Ti3SbN (C2/m) by ML-DFT-r2SCAN → bulk elastic modulus 140 GPa
NdHg(100) [Pm-3m]/HfS2(0001) [P-3m1] contact by ML-r2SCAN+rVV10 with HSE06 band edges (remark: this method failed a lab check; 4f levels left out) → electron Schottky barrier 0.17 eV
C13H21NO4S (C2) by ML-r2SCAN+rVV10 → estimated bandgap 4.81 eV
Sr-Sc-Al compound SrSc4Al5 (P4/mmm) by ML-DFT-r2SCAN → heat of formation -0.38 eV atom⁻¹
Ba2SrP6N12 (Cm) by ML-DFT-HSE06 → high-frequency dielectric constant 4.06
monolayer WSi2N4 on W(100) by ML-r2SCAN+rVV10 → ideal work of separation (unrelaxed) 1.07 J/m2
a-Hf0.6Al0.4O1.8/ML MoS2 interface by ML-r2SCAN with hybrid band edges (remark: a learned potential made the glass; this method failed a lab check) → electron barrier height 2.39 eV
crystalline Zr3AlN4 on a-Al2O3, with 4.5 O/nm² at the interface by ML-DFT-r2SCAN (remark: a learned potential made the glass) → work of separation W_sep without relaxation 4.58 J/m2
molybdenum boride (Mo7B3) (P63mc), (0001) slab by an ML model of the study of adsorption in HSE06+D4 (starting from r2SCAN's structures) → E_ads(O) from HSE06+D4 -1.98 eV
Er-In-Ga compound ErInGa (P-62m) by ML-DFT-r2SCAN (remark: 4f levels left out) → estimated bandgap 0.00 eV
Ta2AlC on InP(110) by ML-DFT-r2SCAN → specific interfacial energy 0.50 J/m2
Hf-Pd-Au compound Hf3Pd2Au (P4/mmm) by ML-DFT-r2SCAN → shear modulus 37.6 GPa